Surrogate-model predictions

formula  space group  case  theory  result
4H-SiC  P63mc  complex of a missing silicon atom and an extra, interstitial copper atom  ML-predicted HSE06  neutral binding energy 4.42 eV
wurtzite GaN  -  Li_Ga-Na_Ga complex  ML-HSE06  binding energy of the neutral pair 1.82 eV
HfO2  Pca21  F on O's site next to Re on Hf's site  ML-predicted HSE06  binding energy associated with F_O(+1) + Re_Hf(+2) → F_O–Re_Hf(+3) -0.35 eV
α-Al2O3  -  Fe substituting for Al adjacent to a single K interstitial  surrogate HSE06  binding energy associated with Fe_Al(-1) + K_i(-1) → Fe_Al–K_i(-2) 1.52 eV
wurtzite AlN  -  Li_Al-Mn_Al complex  estimated HSE06  binding energy evaluated at mid-gap -0.16 eV
zinc-blende GaAs  F-43m  interstitial Li atom adjacent to Si on the As sublattice  ML-HSE06  binding energy associated with Si_As(-1) + Li_i(+1) → Si_As–Li_i(0) 0.37 eV